These calculated values have been blurred a little, so none is exact

wurtzite ZnO, F on the O site next to a Li_Zn substitution by approximate HSE06 (remark: a level of Li_Zn(0) may be missing; Li_Zn probably holds its hole too weakly here) → binding energy with pair and constituents neutral 2.99 eV